Values estimated by a neural network for known or invented materials:

With ML-HSE06, we obtain for the (20-1) surface of In2CuF15 in Cm (from the bulk band edges) a VBM depth below vacuum of 10.9 eV.
With ML-r2SCAN, we obtain for a (010)-oriented orthorhombic ordered MgTe0.25Se0.75 surface in Pmn2_1 (from the bulk band edges) a VBM depth below vacuum of 6.4 eV.
Calculations on a (11-20)-oriented trigonal Si3N4 surface in P31c (from the bulk band edges) with ML-r2SCAN yield a VBM depth below vacuum of 6.8 eV.
With ML-r2SCAN+U, we obtain for a (001)-oriented triclinic Mg2Sn3O8 surface in P-1 (from the bulk band edges) a VBM depth below vacuum of 7.7 eV.
Calculations on a (100)-oriented orthorhombic AlPO4 surface in Pnma (from the bulk band edges) with ML-r2SCAN yield a VBM depth below vacuum of 9.7 eV.
With ML-r2SCAN+U+rVV10, we obtain for a (010)-oriented triclinic V2Tl2O7F2 surface in P-1 (from the bulk band edges) a VBM depth below vacuum of 8.3 eV.
Calculations on a (210)-oriented tetragonal TlCuF3 surface in I4/mcm (from the bulk band edges) with ML-r2SCAN yield a VBM depth below vacuum of 6.1 eV.
With ML-HSE06, we obtain for the (001) surface of Sr3GaN3 in Cmce (from the bulk band edges) a VBM depth below vacuum of 3.2 eV.
With ML-r2SCAN, we obtain for a (001)-oriented orthorhombic CaSnO3 surface in Pnma (from the bulk band edges) a VBM depth below vacuum of 6.7 eV.
With ML-HSE06, we obtain for a (01-12)-oriented trigonal Bi4In2Te9 surface in P-3c1 (from the bulk band edges) a VBM depth below vacuum of 5.0 eV.
With ML-HSE06, we obtain for a (20-1)-oriented monoclinic BaLaGaS4 surface in P2_1/m (from the bulk band edges) a VBM depth below vacuum of 4.8 eV.
Calculations on the (001) surface of Cs2NiO2 in I4/mmm (from the bulk band edges) with ML-r2SCAN+U yield a VBM depth below vacuum of 3.4 eV.
Calculations on the (11-2) surface of Ca2GdRuO6 in C2/m (from the bulk band edges) with ML-HSE06 yield a VBM depth below vacuum of 6.5 eV.
Calculations on a (01-18)-oriented rhombohedral Li2CuFeRh4O9 surface in R3m (from the bulk band edges) with ML-HSE06 yield a VBM depth below vacuum of 5.3 eV.
With ML-HSE06, we obtain for a (131)-oriented orthorhombic GePbSe4 surface in Aem2 (from the bulk band edges) a VBM depth below vacuum of 5.9 eV.
Calculations on the (0001) surface of NaRuF6 in P-3 (from the bulk band edges) with ML-HSE06 yield a VBM depth below vacuum of 10.7 eV.